Estimates, from a fitted model

Columns: ML-estimated linear thermal expansivity [10⁻⁶/K]; ML-estimated melting point [K]; ML-estimated formation enthalpy [eV atom⁻¹]; ML-estimated Debye characteristic temperature [kelvins]; ML-estimated incompressibility [GPa]
As4S5O 27.1 560 -0.31 196 13.5
Lu1.97La0.03O3 7.9 2700 -3.90 385 155
CdSi2 10.5 920 0.10 344 69
Ca2Mg3V2Ge4O18 6.8 1500 -2.57 497 95
TiIn2PAuO9 5.4 1400 -2.08 367 103
LiBa2Si3 14.4 1300 -0.50 290 39.0
In0.91F0.09 25.8 410 -0.26 129 40.0
Be13Zr 8.7 1900 -0.20 993 125
hexagonal Hf0.7Mo0.3Se2 (P63/mmc) 11.6 1600 -1.15 198 42.4
In6Bi (R-3m) 22.6 380 -0.04 115 38.6
Hg2SO3 18.9 860 -0.95 175 42.4
cubic Ir4Al (Fm-3m) 7.6 2100 -0.37 343 316
Sc0.71VBi0.29O4 5.4 1600 -2.72 401 116
Mn5Al6Cr4O20 6.2 2200 -2.81 649 197
Fe5Pt3 10.8 1700 -0.18 276 176
Co0.86Zn0.14O 13.0 1700 -1.35 490 175
NbSi0.9462Ga0.0498 9.0 2300 -0.63 535 194
Sr3ScFeO6 11.1 2000 -3.05 459 131
Pd6As 13.3 1300 -0.23 244 169
Sn3Sb4O12 9.3 1200 -1.68 314 47.6
Cr2ZrAgC2 9.2 1800 -0.30 444 173
cubic Fe1.5Rh0.5 (Pm-3m) 10.1 1600 -0.08 373 159
In2CS 6.8 1200 -0.12 306 85
strontium hexafluorozirconate (SrZrF6) 7.5 1100 -4.09 298 40.7
GdYTaV 8.3 1500 0.01 203 69
Zr3Si0.33Ge0.67C2 8.1 2700 -1.00 559 166
RhN3 7.1 1000 0.46 548 169
W2O5 2.9 1800 -2.07 404 205
Co0.97Zn0.03O 12.6 1800 -1.29 497 174
Tb2Hf5O13 7.4 2600 -3.87 441 175
FeMg0.19Mn1.71O4 8.6 1700 -1.97 509 163
Cs5Hg2Cl9 35.2 660 -1.75 95.3 11.3